Estimates, from a fitted model

Each compound, then its ML-estimated coefficient of thermal expansion [10⁻⁶/K]
Br₄HgNa₂, 35.9
Be₀.₉₉Ca₀.₀₁O, 6.9
Cl₄Pd, 26.4
Ni₃Si₄, 11.3